Formula	Symmetry	Method	C12 [GPa]
GdYSb2	R-3m, no. 166	ML-r2SCAN+rVV10	30